{"formula": "MnNi2Zn", "sg": "Fm-3m", "xc": "ML-DFT-r2SCAN", "reflectance at a wavelength of 450 nm [%]": 43}
{"formula": "ScAg6Ga2", "sg": "P4/mmm", "xc": "ML-DFT-r2SCAN", "reflectance at a wavelength of 450 nm [%]": 57}
{"formula": "SiNi2Pt3", "sg": "P6/mmm", "xc": "ML-DFT-r2SCAN", "reflectance at a wavelength of 450 nm [%]": 58}
{"formula": "Hf3RhIrAuRu3", "sg": "P-6", "xc": "ML-DFT-r2SCAN", "reflectance at a wavelength of 450 nm [%]": 51}